These calculated values have been blurred a little, so none is exact

HfZrO4 in Pc, N substituting for O with substitutional Sr on the Hf site as its nearest neighbour, an ordered alloy
functional: approximate HSE06
transition level above valence band (+1/0): 2.19 eV

polar orthorhombic HfO2 in Pca21, Sr on Hf's site next to interstitial H
functional: approximate HSE06
binding energy, neutral complex from neutral partners: 5.11 eV